Machine-learning estimates, not calculations

* ZrO2 in P42/nmc, C migration by the interstitial mechanism, tetragonal, charge +4: surrogate HSE06 migration barrier 1.48 eV
* tetragonal SnO, interstitial tungsten (W_{i}) diffusion, charge state +1: ML-estimated r2SCAN migration barrier 1.28 eV
* β-Ga2O3, interstitial molybdenum (Mo_{i}) diffusion, charge state +1: ML-predicted HSE06 migration barrier 0.59 eV
* MgO in Fm-3m, Na migration by the interstitial mechanism, rock-salt, charge +1: ML-predicted HSE06 migration barrier 1.07 eV
* zinc-blende ZnSe, interstitial cobalt (Co_{i}) diffusion, charge state +1: ML-predicted r2SCAN migration barrier 0.43 eV
* diamond-cubic Ge, vacancy-mediated tantalum diffusion on the germanium sublattice, charge state +1: ML-predicted HSE06 migration barrier 1.73 eV
* rock-salt TiC, vacancy-mediated sodium diffusion on the carbon sublattice: estimated r2SCAN migration barrier 4.66 eV
* zinc-blende ZnS, interstitial tungsten (W_{i}) diffusion, charge state +1: estimated r2SCAN migration barrier 0.8 eV